Calculated results with some random noise added

approximate HSE06 hybrid DFT gives the vacancy–N complex (Va(O)–N(O)) in monoclinic HfO2 (space group P21/c) (remark: at or just beyond a band edge in HSE06) a (-2/-3) thermodynamic transition level above the valence band edge of 5.77 eV.